Estimated by a model fitted to DFT

Q: What does ML-r2SCAN+rVV10 give for TaRu(101) on a ZnSiO3(110) substrate (remark: this method failed a lab check: work of separation)?
A: The work of separation is 2.19 J/m².

Q: What does ML-r2SCAN+rVV10 give for PdGa(100) on a Hf(10-10) substrate?
A: The work of separation is 3.8 J/m².

Task: estimate the ML-r2SCAN+rVV10 result for the In(101)/MnP-type PdSi(111) interface (remark: this method has passed no lab check, and failed one on pairs that react).
Answer: work of separation 1.68 J/m²

Q: What does ML-r2SCAN+rVV10 give for PdTe2(0001) on a SiO2(001) (P41212) substrate (remark: this method failed a lab check: work of separation)?
A: The work of separation is 0.75 J/m².

Task: estimate the ML-r2SCAN+rVV10 result for P4/nmm ZrS(001) on R-3m PdCoO2(0001).
Answer: work of separation 2.85 J/m²

Task: estimate the ML-r2SCAN+rVV10 result for CuPd(110) on MoN-ended MoN(11−20) (δ-MoN structure) (remark: this method has passed no lab check, and failed one on pairs that react).
Answer: work of separation 3.24 J/m²

Task: estimate the ML-r2SCAN+rVV10 result for Y5Si3(10-10) on a NbIr(101) substrate.
Answer: work of separation 3.42 J/m²

Task: estimate the ML-r2SCAN+rVV10 result for RuAl(100) on a Pt2B(10-10) substrate.
Answer: work of separation 4.96 J/m²

Q: What does ML-r2SCAN+rVV10 give for TiRe(110) on a RbNdSe2(0001) substrate (remark: this method failed a lab check: work of separation)?
A: The work of separation is 0.49 J/m².

Task: estimate the ML-r2SCAN+rVV10 result for Ce(111) on NaF(110) (rock salt structure) (remark: this method failed a lab check: a work of adhesion's change between two substrates).
Answer: work of separation 0.88 J/m²

Task: estimate the ML-r2SCAN+rVV10 result for the Re(0001)/calcium hexaboride-type YB6(111) interface (remark: this method has passed no lab check, and failed one on pairs that react).
Answer: work of separation 3.39 J/m²

Task: estimate the ML-r2SCAN+rVV10 result for Ta4N5(100) on a FeSn(10-10) substrate.
Answer: work of separation 1.75 J/m²

Q: What does ML-r2SCAN+rVV10 give for Fm-3m ThGe(100) on F-43m ZnS(100) (remark: this method failed a lab check: work of separation)?
A: The work of separation is 1.05 J/m².

Q: What does ML-r2SCAN+rVV10 give for I-42d ZnSiAs2(100) on P4/nmm TmOI(001)?
A: The work of separation is 0.21 J/m².

Task: estimate the ML-r2SCAN+rVV10 result for IrO2(101) on a FePt(101) substrate.
Answer: work of separation 3.2 J/m²

Q: What does ML-r2SCAN+rVV10 give for Ag3Sn(100) on a Hf2Si(211) substrate?
A: The work of separation is 2.57 J/m².

Q: What does ML-r2SCAN+rVV10 give for SmRh(110) on a MoB2(10-14) substrate?
A: The work of separation is 3.08 J/m².

Q: What does ML-r2SCAN+rVV10 give for TiSi2(010) (Fddd) on an AuSn(10-10) substrate?
A: The work of separation is 1.85 J/m².

Q: What does ML-r2SCAN+rVV10 give for TbMg(100) on a B6O(10-11) substrate (remark: this method failed a lab check: work of separation)?
A: The work of separation is 3.84 J/m².

Q: What does ML-r2SCAN+rVV10 give for PdCu3(111) on a Cs(110) substrate?
A: The work of separation is 1.12 J/m².

Q: What does ML-r2SCAN+rVV10 give for P6/mmm NbB2(10-11) on Pm-3m PaIr3(100)?
A: The work of separation is 4.42 J/m².

Q: What does ML-r2SCAN+rVV10 give for GaSb(110) on a NbFeSb(110) substrate?
A: The work of separation is 2.45 J/m².

Q: What does ML-r2SCAN+rVV10 give for Fm-3m LaBi(100) on P-3m1 BaMg2Bi2(10-11) (remark: this method failed a lab check: work of separation)?
A: The work of separation is 0.84 J/m².

Task: estimate the ML-r2SCAN+rVV10 result for Pt3Si(110) on a MgV2O6(001) substrate (remark: this method failed a lab check: work of separation).
Answer: work of separation 0.94 J/m²

Task: estimate the ML-r2SCAN+rVV10 result for MgO2H2(0001) on a PbTe(111) substrate.
Answer: work of separation 0.26 J/m²

Task: estimate the ML-r2SCAN+rVV10 result for Xe(111) on a ZnTe(111)B substrate.
Answer: work of separation 0.17 J/m²

Task: estimate the ML-r2SCAN+rVV10 result for the CuZn(110)/B-type pentoxide-type Nb2O5(100) interface (remark: this method failed a lab check: a work of adhesion's change between two substrates).
Answer: work of separation 0.88 J/m²

Task: estimate the ML-r2SCAN+rVV10 result for NdTe(100) on a ZrSiO4(110) substrate (remark: this method failed a lab check: work of separation).
Answer: work of separation 0.82 J/m²

Task: estimate the ML-r2SCAN+rVV10 result for HfRu(100) on a Mg(0001) substrate.
Answer: work of separation 3.43 J/m²

Q: What does ML-r2SCAN+rVV10 give for Pa-3 PdSb2(110) on R-3m RbLaSe2(10-14) (remark: this method failed a lab check: work of separation)?
A: The work of separation is 0.7 J/m².

Q: What does ML-r2SCAN+rVV10 give for Ni3Ge(111) on a Hf3AlN(010) substrate?
A: The work of separation is 4.41 J/m².

Q: What does ML-r2SCAN+rVV10 give for Hf5Ge3(10-11) on a MgAg(110) substrate?
A: The work of separation is 2.22 J/m².